# A fitted model's guesses for real and hypothetical materials (not simulated directly)

ML-r²SCAN+rVV10 gives AgKTe₆ (space group P1) a bulk modulus of 21.2 GPa.